Surrogate-model predictions

Formula  Symmetry  System  Functional  Remark  Charge-state transition level (4-/2-) referenced to the VBM [eV]
wurtzite BeO  P63mc  Si on O's site next to a vacancy of Be  ML-estimated DFT-HSE06  shallow levels aren't counted  6.37